Surrogate-model predictions

| crystal | theory | interface separation energy [J m⁻²] |
|---|---|---|
| orthorhombic HfSi2(010) on top of cubic Mo3Ge(100) | estimated r2SCAN+rVV10 | 4.8 |